Estimates, from a fitted model

Columns: ML-estimated Youngs modulus [GPa]; ML-estimated volume per atom [Å³]; ML-estimated bulk modulus B [GPa]
Rh2HSn = 180, 12.32, 178
Zr0.89Y0.11O1.971 = 211, 11.66, 181
Fe0.03Os0.97 (P63/mmc) = 637, 13.97, 402
MnBe = 218, 10.01, 131
ZrGaNi = 205, 15.72, 149
LuB2Ga2 = 186, 13.28, 131
EuCo1.57Ni0.43As2 = 103, 17.27, 54
Sm2Zr2H8S2O17 = 79, 10.83, 66